{"compound": "FrCs2Y3Mn3Te9", "space_group": "P-42m", "method": "ML-r2SCAN+rVV10", "remark": "without LO-TO splitting", "top zone-centre optical mode [cm-1]": 212}
{"compound": "BeGeB2N4", "space_group": "I-4", "method": "ML-r2SCAN", "bulk modulus B [GPa]": 282}